Machine-learning estimates for known or invented materials.

* CsRb2Ag3As2 (space group #166): ML-r2SCAN+rVV10 m_h (∥ ab) 0.95 m_e
* Sr2ZnCuS2F2 (space group #115): ML-r2SCAN meta-GGA m_h (∥ ab) 1.17 m_e
* BiCoHoO6 (space group #102): ML-r2SCAN+U m_h (∥ ab) 3.3 m_e
* Ba5Sb4O15 (space group #164): ML-r2SCAN meta-GGA m_h (∥ ab) 3.11 m_e
* KRbNaN (space group #164): ML-r2SCAN+rVV10 m_h (∥ ab) 4.9 m_e
* HfH2S (space group R3m): ML-r2SCAN+rVV10 m_h (∥ ab) 0.149 m_e
* B2Cr4O9 (space group #165): ML-r2SCAN+U m_h (∥ ab) 8.5 m_e
* K3SmGa3B12S12I (space group P6322): ML-r2SCAN meta-GGA m_h (∥ ab) 3.4 m_e
* NaAcOsO6 (space group P312): ML-r2SCAN meta-GGA m_h (∥ ab) 4.8 m_e
* zinc aluminum telluride (space group #111): ML-r2SCAN+rVV10 m_h (∥ ab) 0.51 m_e
* K2Mg4Ag3F19 (space group #148): ML-r2SCAN meta-GGA m_h (∥ ab) 19.0 m_e
* CdSe (space group P63mc): ML-r2SCAN+rVV10 m_h (∥ ab) 0.98 m_e